an ML model of a learned potential predicts that glassy As₂₂Se₇₈ has a density (d) of 4.18 g/cm3. an ML model of a learned potential gives glassy Si₀.₈₃Ta₀.₁₇O₁.₄₁₅N₀.₄₄₇ a density (d) of 3.41 g/cm3. an ML model of a learned potential gives amorphous Ge14Ga11Te64Se11 a density (d) of 5.24 g/cm3. an ML model of a learned potential gives glassy (Al₂O₃)₀.₃₄₁(La₂O₃)₀.₂₈₅(SiO₂)₀.₃₇₄ a density (d) of 4.17 g/cm3. an ML model of a learned potential gives amorphous Ge18Si6Te71Se5 a density (d) of 5.09 g/cm3. an ML model of a learned potential gives glassy Si₂₃Sb₂₇S₅₀ a density (d) of 2.93 g/cm3. an ML model of a learned potential gives amorphous Si46Ta32Y22 oxynitride with 18% N a density (d) of 4.97 g/cm3. an ML model of a learned potential gives amorphous As37Si18Se33Te12 a density (d) of 3.92 g/cm3. an ML model of a learned potential predicts that glassy (SiO₂)₀.₆₇₅(Al₂O₃)₀.₂₉₁(La₂O₃)₀.₀₃₃ has a density (d) of 2.67 g/cm3. an ML model of a learned potential predicts that glassy (Al₂O₃)₀.₄₆₃(SiO₂)₀.₅₀₇(Sc₂O₃)₀.₀₃ has a density (d) of 2.67 g/cm3. an ML model of a learned potential predicts that amorphous As90Y10 oxide has a density (d) of 3.68 g/cm3. an ML model of a learned potential predicts that amorphous Ge35Tl5Te60 has a density (d) of 5.46 g/cm3.